Formula; Symmetry; System; Functional; Remark; Result
Co3Mg2Mo (10-10); P-3m1; -; ML-r²SCAN+rVV10; -; work function Φ 3.87 eV
interface of ZnSe with GaAsP (87.5% P) grown on ZnSe(001); -; -; ML-HSE06 with spin–orbit coupling; this method failed a lab check; CBO (GaAs0.125P0.875 relative to ZnSe) 0.03 eV
BaSrZnSnO5; Cmc21; -; ML-hybrid DFT (HSE06); -; estimated E_gap 3.19 eV
MgInCrS4; Imma; -; ML-DFT (r2SCAN); -; high-frequency dielectric constant ε∞ (r2SCAN) 6.45
amorphous Sc0.41Zr0.3Hf0.29O1.79; -; -; ML-r²SCAN+rVV10; a learned potential made the glass; elastic modulus (E) 142 GPa
Zn13Ga2AgSb2; R-3m; (10-14) surface; ML-DFT (r2SCAN); -; specific surface energy 0.52 J m⁻²
amorphous ZrSiOx (Zr:Si = 85:15); -; -; ML-r²SCAN+rVV10; a learned potential made the glass; elastic modulus (E) 128 GPa
amorphous Se0.53Ge0.26As0.21; -; -; ML-r²SCAN with HSE06's shift; "a learned potential made the glass; this method failed a lab check"; estimated Eg (Tauc) 1.36 eV
Sr7LaV4O16; P4mm; -; ML-hybrid DFT (HSE06); -; estimated E_gap 1.17 eV
La2O3(0001) (P-3m1)/SiGe(110) (F-43m) heterojunction; -; -; ML-r²SCAN+rVV10 with HSE06 band edges; -; VBO (La2O3 relative to SiGe) -3.36 eV
MnNi4Si; P31m; -; ML-DFT (r2SCAN); -; shear modulus G 70 GPa
Pd11Si18As3; P1; arsenic–silicon anti-site defect pair, charge: 0; ML-DFT (r2SCAN); -; swap energy ΔE_swap for two nearby atoms -0.02 eV
amorphous Hf0.94Ba0.06Ox; -; -; ML-r²SCAN+rVV10; a learned potential made the glass; elastic modulus (E) 138 GPa
Ni3WP3; Pbam; -; ML-DFT (r2SCAN); -; bulk modulus 195 GPa
Ca5Rh2Au; I4/mcm; (211) surface; ML-DFT (r2SCAN); -; specific surface energy 0.73 J m⁻²
SO2 (100); Pna2_1; -; ML-r²SCAN+U; -; E_vac − E_VBM 8.00 eV